# Predictions of a model fitted to DFT

RuSc on a-ZrO2 by ML-DFT-r2SCAN (remark: a learned potential made the glass) => work of separation W_sep without relaxation 4.21 J/m2
crystalline Nb3HfC4 on amorphous HfSiO4 by ML-DFT-r2SCAN (remark: a learned potential made the glass) => work of separation W_sep without relaxation 1.14 J/m2
CoSi on a-HfO2 by ML-DFT-r2SCAN (remark: a learned potential made the glass) => work of separation W_sep without relaxation 1.48 J/m2
largely disordered Cr3Pt on a-ZrO2, with 4.5 interfacial O atoms per nm² by ML-DFT-r2SCAN (remark: a learned potential made the glass) => work of separation W_sep without relaxation 2.98 J/m2
Ba3C on amorphous ZrO2 by ML-DFT-r2SCAN (remark: a learned potential made the glass) => work of separation W_sep without relaxation 2.85 J/m2
Zr3Ir on a-Al2O3, with 2 interfacial O atoms per nm² by ML-DFT-r2SCAN (remark: a learned potential made the glass) => work of separation W_sep without relaxation 3.32 J/m2
TlW on a-HfO2, with 4.5 interfacial O atoms per nm² by ML-DFT-r2SCAN (remark: a learned potential made the glass) => work of separation W_sep without relaxation 1.93 J/m2
Ca3Au on a-SiO2 by ML-DFT-r2SCAN (remark: a learned potential made the glass) => work of separation W_sep without relaxation 2.71 J/m2
AuLu on a-SiO2 by ML-DFT-r2SCAN (remark: a learned potential made the glass) => work of separation W_sep without relaxation 1.86 J/m2
NiV on a-HfO2 by ML-DFT-r2SCAN (remark: a learned potential made the glass) => work of separation W_sep without relaxation 2.81 J/m2
Pd3Hf on amorphous HfO2 by ML-DFT-r2SCAN (remark: a learned potential made the glass) => work of separation W_sep without relaxation 1.91 J/m2
largely disordered Si3Nb on a-HfO2, with 4.5 interfacial O atoms per nm² by ML-DFT-r2SCAN (remark: a learned potential made the glass) => work of separation W_sep without relaxation 2.95 J/m2